Machine-learning estimates, not calculations

* monoclinic MoO2(100)/SrMg2As2(0001) interface: ML-r²SCAN+rVV10 (remark: this method failed a lab check: work of separation) work of separation 1.42 J/m²
* Mg(10-10)/KLaS2(10-14) interface: ML-r²SCAN+rVV10 (remark: this method failed a lab check: work of separation) work of separation 0.47 J/m²
* VNi3(112)/CdF2(111) interface: ML-r²SCAN+rVV10 (remark: this method failed a lab check: work of separation) work of separation 1.32 J/m²
* NiB(010)/TiAl(101) interface: ML-r²SCAN+rVV10 work of separation 3.55 J/m²
* HfGe2(010)/VN(100) interface: ML-r²SCAN+rVV10 work of separation 2.08 J/m²
* Ni2Si(100)/MgTe2(100) interface: ML-r²SCAN+rVV10 (remark: this method failed a lab check: work of separation) work of separation 1.72 J/m²
* Ni3Sn4(100)/Bi2GeO5(100) interface: ML-r²SCAN+rVV10 (remark: this method failed a lab check: work of separation) work of separation 1.26 J/m²
* LaGaO3(110)/hexagonal MoS2(0001) interface: ML-r²SCAN+rVV10 work of separation 0.37 J/m²